formula, space group, system, theory, heat of solution from its element [eV]
Ga, I41/amd, dilute Ag solute, ML-r2SCAN, 0.37
scandium, P6_3/mmc, dilute Si solute, ML-r2SCAN, -1.39
strontium, P6_3/mmc, dilute Pt solute, ML-r2SCAN, -1.07
iridium, Fm-3m, dilute Ba solute, ML-r2SCAN, 5.51
platinum, -, dilute S solute, ML-r2SCAN, 1.76
bcc elemental ruthenium, -, dilute Mn solute, ML-r2SCAN, -0.25
Mo, R-3m, dilute Ni solute, ML-r2SCAN+rVV10, 0.77